# Surrogate-model predictions (not calculations)

Be₃Cu [Pm3̄m] by ML-r²SCAN => Curie–Weiss temperature 136 K
V₂Zn₃NiP₆O₂₄ [P2₁/c] by ML-r²SCAN+U => first-order pressure coefficient of the electronic gap -9 meV/GPa
Fe5Tl [P63/mmc] by ML-r²SCAN => density 9.4 g/cm³
BaGdAg₂Sb₂ [P3̄m1] by ML-r²SCAN+rVV10 => interband ε2 averaged over 800–2500 nm 5.6
Ti₂Ga₄H₄C₂₉ [P6₂22] by ML-r²SCAN => R at the reflectance dip 15.1 %
Bi₅In₂Sb [I4/mmm] by ML-r²SCAN => reflectance at 550 nm 80.7 %
PtNi₂InC [P4/mmm] by ML-r²SCAN => second-order elastic constant C12 155 GPa
Ta2MoN5 [P21/c] by ML-r²SCAN => density 10.0 g/cm³